Estimated by a model fitted to DFT

We ran ML-r2SCAN+rVV10 on the PtSn(10-10)/RbLuSe<sub>2</sub>(0001) interface (remark: this method failed a lab check: work of separation) and found that its ideal work of separation is 0.4 J/m^2.
When the Mo<sub>3</sub>Ga(110)/KPrTe<sub>2</sub>(10-14) interface is calculated with ML-r2SCAN+rVV10 (remark: this method failed a lab check: work of separation), the ideal work of separation is 1.6 J/m^2.
We ran ML-r2SCAN+rVV10 on the ruthenium diboride-type RuB<sub>2</sub>(110)/Sc(0001) interface (remark: this method has passed no lab check, and failed one on pairs that react) and found that its ideal work of separation is 4.8 J/m^2.
When the Sr<sub>2</sub>PdO<sub>3</sub>(101)/Ga<sub>2</sub>Se<sub>3</sub>(010) interface is calculated with ML-r2SCAN+rVV10, the ideal work of separation is 1.1 J/m^2.